Estimated by a model fitted to DFT

| Crystal | Functional | Remark | Work of separation [J/m²] |
|---|---|---|---|
| LaZn₅(0001) with a PdSb₂(111) overlayer | estimated r2SCAN+rVV10 | - | 2.28 |
| Ba₃TiS₅(001) with a ThOTe(001) overlayer | estimated r2SCAN+rVV10 | - | 0.59 |
| Pnnm NiSb2(110) on P-6m2 WC(10-10) | estimated r2SCAN+rVV10 | - | 2.66 |
| ScAl₃(110) with a HfN(100) overlayer | estimated r2SCAN+rVV10 | - | 1.8 |
| Al(110) with a TiAl(101) overlayer | estimated r2SCAN+rVV10 | - | 2.68 |
| Zr(0001) bonded to Ti-terminated tetragonal perovskite-structured PbTiO₃(100) | estimated r2SCAN+rVV10 | this method failed a lab check: a work of adhesion's change between two substrates | 3.23 |
| Fm-3m NaBr(100) on Pm-3m Ca3BiN(100) | estimated r2SCAN+rVV10 | - | 0.5 |
| Hf₂Si(001) with an YPt₂(111) overlayer | estimated r2SCAN+rVV10 | - | 4.38 |
| Fm-3m Yb(100) on Pnma LaGaO3(001) | estimated r2SCAN+rVV10 | this method failed a lab check: work of separation | 1.78 |
| Sb₂Se₃(100) with a SrCuAs(10-10) overlayer | estimated r2SCAN+rVV10 | - | 0.55 |
| Bi₂Te₂Se(0001) with an YGe(111) overlayer | estimated r2SCAN+rVV10 | this method failed a lab check: work of separation | 0.64 |
| Fd-3m LaRh2(111) on Pm-3m Pd3Sn(111) | estimated r2SCAN+rVV10 | - | 2.71 |
| YbIn(111) with a HfRu(100) overlayer | estimated r2SCAN+rVV10 | - | 3.81 |
| SmRh(110) with a PaIr₃(111) overlayer | estimated r2SCAN+rVV10 | - | 3.63 |
| Fm-3m ThN(100) on I4/mcm CuAl2(211) | estimated r2SCAN+rVV10 | - | 2.26 |
| SrPd₂(111) with a ThNi₂(0001) overlayer | estimated r2SCAN+rVV10 | - | 2.57 |
| NiAl(110) bonded to TaN-terminated ε-Fe2N-structured Ta₂N(11−21) | estimated r2SCAN+rVV10 | this method has passed no lab check, and failed one on pairs that react | 3.42 |
| YB₄(001) with a Mo₅Ge₃(110) overlayer | estimated r2SCAN+rVV10 | - | 3.45 |
| Mo₅Si₃(100) with a FePt(001) overlayer | estimated r2SCAN+rVV10 | - | 5.12 |
| SrPd₅(0001) with a Pt₃Si(110) overlayer | estimated r2SCAN+rVV10 | - | 3.5 |
| VB(010) with a BaNb₄O₆(001) overlayer | estimated r2SCAN+rVV10 | - | 4.55 |
| K₂Pt(110) with a RuAl(110) overlayer | estimated r2SCAN+rVV10 | this method failed a lab check: work of separation | 1.68 |
| Fm-3m NbN(100) on Pm-3m NdCd(100) | estimated r2SCAN+rVV10 | - | 1.93 |
| BeTe(111)B with an Ag₂BaSnS₄(100) overlayer | estimated r2SCAN+rVV10 | - | 0.78 |